| crystal | space group | case | method | remark | result |
|---|---|---|---|---|---|
| GaAs₀.₉₃₇₅P₀.₀₆₂₅–ZnS heterointerface, (110) orientation, at the in-plane lattice constant of ZnS | - | - | ML-HSE06 + SOC | this method failed a lab check | band offset VBM(GaAs₀.₉₃₇₅P₀.₀₆₂₅) − VBM(ZnS) 1.9 eV |
| KBa₃PbBi | Pmc2₁, No. 26 | - | ML-r2SCAN+rVV10 | - | ΔE_f -0.8 eV/atom |
| Al₃NbO₆ | Cmcm, No. 63 | oxygen-site vacancy | ML-DD-RSH-CAM | further charges may be stable | E(+/0) - E_VBM 1.6 eV |
| OsBeGa | I4mm, No. 107 | - | ML-r2SCAN+rVV10 | - | predicted band gap 0.0 eV |